Machine-learning estimates, not calculations

formula & symmetry & system & theory & remark & result \\
\hline
zinc-blende ZnSe & - & +1 state of mobile interstitial Co & ML-predicted r2SCAN & - & kinetic barrier to long-range diffusion 0.44 eV \\
β-Ga2O3 & - & Si in interstitial configuration, q = 0 & ML-predicted r2SCAN & - & migration barrier 0.63 eV \\
α-BeO & - & substitutional Hf on the Be site in the first coordination shell of the Li-on-Be substitution & ML-estimated HSE06 & - & binding energy (positive if they attract) (Hf_Be(+2) + Li_Be(-1) → Hf_Be–Li_Be(+1)) 1.34 eV \\
wurtzite GaN & P63mc & Y on Ga's site next to a vacancy of N & surrogate HSE06 & - & complex binding energy, Y_Ga(0) + v_N(-1) → Y_Ga–v_N(-1) 0.94 eV \\
cubic GaAs & - & nearest-neighbor pair of Si replacing an As atom and In substituting for Ga & estimated HSE06 & - & binding energy at E_F = the conduction band's bottom -0.04 eV \\
InGaZnO4 & P2/m & substitutional Se on the O site in the first coordination shell of B at a site normally held by Ga, an ordered alloy & estimated HSE06 & - & neutral complex dissociation energy 0.72 eV \\
zinc-blende SiGe & - & Br on Si's site next to interstitial O, an ordered alloy & ML-predicted HSE06 & - & energy lowering upon pairing, Br_Si(0) + O_i(0) → Br_Si–O_i(0) 0.42 eV \\
alpha-quartz SiO2 & P3221 & H interstitial paired with Zn on the Si sublattice at nearest-neighbour distance & ML-HSE06 & shallow levels aren't counted & energy of the -1/-3 transition above the valence band top 7.5 eV \\
4H-SiC & - & Al on the C sublattice next to a single Be atom replacing C & ML-predicted HSE06 & shallow levels aren't counted & transition level above valence band (+2/+1) 0.08 eV \\
germanium & - & Ge monovacancy with the Bi-on-Ge substitution as its nearest neighbour & ML-HSE06 & shallow levels aren't counted & ε(0/-1) measured down from the conduction band edge 0.57 eV \\
diamond & - & Ge on C's site next to a vacancy of C & estimated HSE06 & - & binding energy (positive if they attract) (Fermi level at the valence band's top) 5.58 eV \\
SnO2 & P42/mnm & Ta interstitial, q = +1, rutile & ML-estimated HSE06 & - & hopping barrier for long-range diffusion 1.65 eV \\
zinc-blende BN & - & Ti at a site normally held by B as a nearest neighbour of Zr on the B sublattice & ML-HSE06 & - & binding energy (attraction positive) for Ti_B(+1) + Zr_B(+1) → Ti_B–Zr_B(+2) -0.34 eV \\
MgO & Fm-3m & nearest-neighbour configuration of the Be_Mg substitutional defect and the La-on-Mg substitution & estimated HSE06 & shallow levels aren't counted & ε(+1/0) measured down from the conduction band edge 0.71 eV \\
quartz-type GeO2 & - & C on interstitial sites [0] & ML-estimated r2SCAN & - & energy barrier for diffusion (excluding formation) 2.17 eV \\
m-HfO2 & - & As on O's site next to Lu on Hf's site & ML-HSE06 & - & fixed-charge binding energy (q = 0) 0.48 eV \\
In0.5Ga0.5As, with In and Ga in alternate (001) planes (the real alloy is mostly random) & - & potassium on the gallium site paired with a tin atom occupying a gallium site & surrogate HSE06 & - & charge-neutral pair binding energy 0.63 eV \\
bixbyite In2O3 & Ia-3 & Si_O-O_i pair & surrogate HSE06 & - & binding energy (positive if they attract) (Si_O(+2) + O_i(0) → Si_O–O_i(+2)) 3.75 eV \\
β-Si3N4 & - & nearest-neighbor pair of a Si interstitial and Zn replacing a Si atom & ML-estimated HSE06 & - & pair binding energy at total charge -2 0.72 eV \\
bixbyite Sc2O3 & - & nearest-neighbor pair of an Y atom occupying a Sc site and substitutional Cl on the O sublattice & ML-HSE06 & - & association energy for Cl_O(+1) + Y_Sc(0) → Cl_O–Y_Sc(+1) 0.16 eV \\
anatase (TiO2) & - & one W atom in place of a host Ti atom immediately neighbouring a single Y atom replacing Ti & surrogate HSE06 & - & complex binding energy for total charge -1 0.01 eV \\
2H-WS2 & - & C_S substitutional defect in the first coordination shell of a single Se atom replacing S & ML-HSE06 & - & binding energy (attraction positive) for C_S(-2) + Se_S(0) → C_S–Se_S(-2) 0.05 eV \\
Rh & Fm-3m & vacancy-mediated Zr diffusion, fcc, on Rh's site, paired with a vacancy of Rh & ML-r2SCAN & - & hopping barrier for long-range diffusion 1.96 eV \\
θ-Al2O3 & - & F_i(+1) & ML-predicted r2SCAN & - & rate-limiting migration barrier 1.38 eV \\
ZrO2 & P21/c & vacancy-mediated Mo diffusion, monoclinic, on Zr's site, paired with a vacancy of Zr, charge -2 & surrogate HSE06 & - & migration enthalpy 3.13 eV \\
LaAlO3 & - & Cr on interstitial sites in the +1 charge state, rhombohedral & estimated r2SCAN & - & migration enthalpy 1.64 eV \\
InP & F-43m & Al migration by the vacancy mechanism, zinc-blende, on In's site, paired with a vacancy of In, charge -3 & estimated HSE06 & - & migration barrier 2.32 eV \\
AlN & P63mc & Mo_i in charge state +1, wurtzite & ML-predicted r2SCAN & - & hopping barrier for long-range diffusion 2.25 eV \\
molybdenite (MoS2) & P63/mmc & extra F atom between lattice sites with a single Mg atom replacing Mo as its nearest neighbour & surrogate HSE06 & - & charge-conserving binding energy for Mg_Mo(0) + F_i(-1) → Mg_Mo–F_i(-1) 0.93 eV \\
Si & Fd-3m & Au migration by the vacancy mechanism, diamond-cubic, on Si's site, paired with a vacancy of Si, charge +1 & ML-estimated r2SCAN & - & long-range migration barrier 1.22 eV \\
hexagonal La2O3 & P-3m1 & La_i-Mn_i complex & ML-HSE06 & shallow levels aren't counted & ε(+3/+2) − E_V 3.88 eV \\
hafnon, HfSiO4 & - & complex of substitutional Ta on the Hf site and W on the Hf sublattice at nearest-neighbour separation & surrogate HSE06 & shallow levels aren't counted & transition level above valence band (+1/0) 4.68 eV \\